Properties predicted by machine learning for known or invented materials (not first-principles results)

When the (010) surface of Ca2SiS4 in Pnma is calculated with ML-r2SCAN+rVV10, the surface energy γ is 0.78 J/m2.

When hexagonal Mg4HgTe5 in P6_3mc is calculated with ML-r2SCAN+rVV10, the shear modulus G is 12.8 GPa.

When P-6m2 TaN(10-10) on Fm-3m NaCl(100) is calculated with ML-r2SCAN+rVV10 with HSE06 band edges (remark: this method failed a lab check), the electron injection barrier is 4.41 eV.

When monoclinic Ca12YLu3Al4Zr8Si4O48 in C2 is calculated with ML-r2SCAN+U, the bulk modulus K is 138 GPa.

When orthorhombic Nb3FeB4 in Pmmm is calculated with ML-r²SCAN, the bulk modulus K is 257 GPa.

When IrAs2 in P21/c is calculated with ML-r²SCAN (remark: without LO-TO splitting), the ω_max(Γ) is 311 1/cm.

When Ru3Ti on amorphous Al2O3 is calculated with ML-r²SCAN (remark: a learned potential made the glass; this method failed a lab check), the effective metal work function is 4.33 eV.

When tetragonal ZnIn2Te4S in I-42d is calculated with ML-r²SCAN, the formation energy is -0.44 eV atom⁻¹.

We ran ML-r2SCAN+rVV10 on Cs4Tc2I3Cl9 in Fm-3m and found that its directionally averaged lattice thermal conductivity κ_l at room temperature for a monoisotopic composition (Peierls–Boltzmann equation, r2SCAN) is 0.50 W m-1 K-1.

When tetragonal LiGaS2 in P-4m2 is calculated with ML-HSE, the high-frequency relative permittivity is 4.57.

We ran ML-r²SCAN on Cs2Au2SnS4 in Fddd and found that its high-frequency relative permittivity is 4.59.

We ran ML-HSE on amorphous As50Ge10Te20S20 (remark: a learned potential made the glass) and found that its predicted E_g excluding tail states is 1.71 eV.

When tetragonal NbP(103)/monoclinic Y2GeO5(20-1) is calculated with ML-r2SCAN+rVV10 (remark: this method failed a lab check), the interfacial work of separation is 1.07 J/m2.

We ran ML-r2SCAN with hybrid band edges on a-Be0.5Zr0.5O0.91N0.39 deposited on 1L MoS2 (remark: a learned potential made the glass; this method failed a lab check) and found that its conduction-edge offset (Be0.5Zr0.5O0.91N0.39 relative to MoS2) is 1.98 eV.

We ran ML-HSE on antisite S on the Ga sublattice (S_Ga) in orthorhombic RbGaS2 in Pna2_1 (remark: further charges may be stable) and found that its (0/+) charge transition level above the VBM is 1.18 eV.

We ran ML-r²SCAN on Co2Pd in Cmcm and found that its bulk modulus K is 194 GPa.

We ran ML-r²SCAN on a-HfSiO4 with a Pt3Si overlayer (remark: a learned potential made the glass; this method failed a lab check) and found that its effective metal work function is 5.17 eV.

We ran an ML model of the study of adsorption in HSE06+D4 (starting from r2SCAN's structures) on the (0001) facet of rhombohedral Ba2Pd3Sn in R-3m and found that its CO adsorption energy (HSE06+D4) is -1.97 eV.

When Ca3Ge2As4 in C2/c is calculated with ML-r²SCAN, the bulk modulus K is 49.2 GPa.

When Ca and C on each other's sites in tetragonal CaMn4C4 in I4/m (charge: 0) is calculated with ML-r²SCAN, the defect formation energy E_form of a closely spaced antisite pair is 6.26 eV.

When Cr(110) deposited on C-terminated tungsten carbide-structured WC(0001) is calculated with ML-r2SCAN+rVV10 (remark: this method failed a lab check), the interfacial work of separation is 6.59 J/m2.

We ran ML-r²SCAN on monoclinic Ge7Si9 in Pm and found that its orientation-averaged linear expansion coefficient α(300 K) is 4.3 ppm/K.

We ran ML-r2SCAN+U and HSE06 on triclinic SrAcFeO4 in P1 and found that its high-frequency relative permittivity is 4.44.

We ran ML-r2SCAN+rVV10 on Pm-3m TaIr3(111) on P-3m1 ZrTe2(0001) (remark: this method failed a lab check) and found that its interfacial work of separation is 1.46 J/m2.

We ran ML-r²SCAN on the (201) facet of triclinic LiAg5Co4 in P-1 and found that its vacuum work function is 4.21 eV.

We ran ML-r2SCAN+rVV10 on the (001) facet of monoclinic CaPt2P3 in P2_1/c and found that its ionisation energy is 4.34 eV.

We ran ML-r²SCAN on the (001) facet of monoclinic KGdCuO3 in C2/m and found that its surface energy γ is 0.48 J/m2.

We ran ML-r2SCAN+rVV10 on Ge16S71Te13 glass (remark: a learned potential made the glass) and found that its density is 2.96 g/cm³.

When LaAg3Sn2 in C2/m is calculated with ML-r2SCAN+rVV10, the unscreened plasma frequency is 3.20 eV.

We ran ML-HSE on Ti on the Ca site (Ti_Ca) in orthorhombic Ca3Al6N8 in Pbam (remark: further charges may be stable) and found that its (−/0) charge transition level above the VBM is 3.72 eV.

When Cd0.125Zn0.875O/Mg0.375Zn0.625O on In0.3125Ga0.6875N(0001) is calculated with ML-HSE06 + SOC (remark: this method failed a lab check), the conduction band offset ΔE_c (positive if lower in Cd0.125Zn0.875O) is 0.80 eV.

We ran ML-r2SCAN+rVV10 on amorphous Al52Hf48 oxynitride with 23% N (remark: a learned potential made the glass) and found that its density is 6.84 g/cm³.